Formula  Space group  Case  Theory  Ionization potential [eV]
CaZrN3  C2/m  (111) slab  ML-DFT (r2SCAN)  3.45